glassy In22.6Al20.8O39.6N17 by ML-DFT-r2SCAN (remark: a learned potential made the glass) => static dielectric constant 14.1
Fe(110)/ZrSe3 monolayer by ML-r2SCAN+rVV10 with HSE06 band edges (remark: this method failed a lab check) => electron barrier 0.15 eV
BeV4ZnO12 (P1) by ML-DFT-HSE06 => static permittivity 9.0
Dy2GeO4(CO3) (P-1) by ML-DFT-r2SCAN => bulk modulus 136 GPa
In0.0625Al0.125Ga0.8125As/In0.6875Ga0.3125P on GaAs(001) by ML-HSE06 + SOC (remark: this method failed a lab check) => electron barrier from the first layer into the second -0.05 eV
β-(InxGa1−x)2O3 (x = 0.25)/β-(AlxGa1−x)2O3 (x = 0.25) heterojunction, coherently strained to (010)-oriented β-In0.25Ga1.75O3 by an ML model of a dielectric-dependent hybrid + SOC (remark: this method failed a lab check) => hole barrier from the first layer into the second -0.07 eV
S in the Cu matrix (T = 900 K) by ML-DFT-r2SCAN => free energy of segregation to grain boundaries -0.93 eV
MgAlPS (P3m1) by ML-DFT-r2SCAN => shear modulus 31.7 GPa